# Approximate values from a learned model for known or invented materials (not first-principles results)

When ordered Sn0.5Ge0.5Te in #26 is calculated with ML-r2SCAN, the compression modulus is 18 GPa.

We ran ML-r2SCAN on La3Ga in #221 and found that its compression modulus is 39 GPa.

We ran ML-r2SCAN on Mn4AlVN4 in #5 and found that its compression modulus is 139 GPa.

We ran ML-r2SCAN+rVV10 on K2SI6 in #14 and found that its compression modulus is 13 GPa.